Machine-learning estimates (not calculations):

Formula, Symmetry, Method, Plasma frequency [eV]
In3SnBi, C2/m, ML-r²SCAN+rVV10, 6.02